# Neural-network predictions for known or invented materials

Pd5Au5Cu2 (space group C2/m)
functional: ML-r²SCAN
reflectance at 450 nm: 53 %

RaSr2SiO (space group P4/mmm)
functional: ML-r2SCAN+rVV10
reflectance at 450 nm: 36 %

TaTb2Co (space group P4mm)
functional: ML-r²SCAN
reflectance at 450 nm: 52 %

Nb2Rh2InSi3 (space group Cm)
functional: ML-r²SCAN
reflectance at 450 nm: 50 %